Estimates, from a fitted model

ML-estimated enthalpy of formation [Sm0.99Gd0.01CoO2.982] = -2.60 eV/atom
Update: CsSc(TeO3)2 ML-estimated band gap energy is 3.9 eV.